Machine-learning estimates, not calculations

Q: What does surrogate HSE06 hybrid DFT give for diffusion of Si-site Nb via Si vacancies in 4H-SiC (-2 charge state)?
A: The migration barrier is 3.58 eV.